Surrogate-model predictions

- tetragonal Ti2N(110) deposited on hexagonal PdTe(0001): ML-predicted r2SCAN+rVV10 work of separation W_sep 4.17 J m⁻²
- orthorhombic SrSn(111) deposited on cementite-type Cr3C(011): ML-predicted r2SCAN+rVV10 work of separation W_sep 2.24 J m⁻²
- P4/mmm TiAl(110) on Pm-3m Ti3AlC(100): ML-predicted r2SCAN+rVV10 work of separation W_sep 4.6 J m⁻²
- cubic NbO(100) deposited on cubic LuMg(100): ML-predicted r2SCAN+rVV10 work of separation W_sep 2.63 J m⁻²